Machine-learning estimates, not calculations

With ML-predicted HSE06, we obtain for a Cl atom at an interstitial site paired with a Cu_i interstitial in diamond-cubic Ge (Fd-3m) a binding energy (positive if they attract) (Fermi level at mid-gap) of 0.03 eV.

Calculations on interstitial Be beside La replacing a Mg atom in rock-salt MgO with ML-HSE06 (remark: shallow levels aren't counted) yield a transition level below conduction band (+3/+1) of 1.82 eV.

With surrogate HSE06, we obtain for a single Cu interstitial paired with Y occupying one Hf site at nearest-neighbour distance in HfO2 (Pca21) (remark: shallow levels aren't counted) a -2/-4 thermodynamic level below the CBM of 0.08 eV.

With surrogate HSE06, we obtain for Zr on Si's site next to interstitial Li in beta-Si3N4 (remark: shallow levels aren't counted) a ε(-1/-2) measured down from the conduction band edge of 0.28 eV.

With surrogate HSE06, we obtain for scandium at a zinc site beside silver on the zinc site in InGaZnO4 (P2/m) (an ordered alloy) a binding energy (attraction positive) for Ag_Zn(0) + Sc_Zn(+1) → Ag_Zn–Sc_Zn(+1) of 0.13 eV.

With estimated HSE06, we obtain for an interstitial F atom as a nearest neighbour of the Ca_Si substitutional defect in 4H-SiC (remark: shallow levels aren't counted) a charge transition level (+1/0) below the conduction band minimum of 2.4 eV.

With ML-predicted HSE06, we obtain for interstitial Na beside an extra, interstitial Cr atom in silicon a binding energy (positive if they attract) (Fermi level at mid-gap) of -0.18 eV.

Calculations on the N interstitial paired with an extra Na atom between lattice sites at nearest-neighbour distance in B4 ZnO with surrogate HSE06 (remark: shallow levels aren't counted) yield an energy of the +2/+1 transition above the valence band top of 0.55 eV.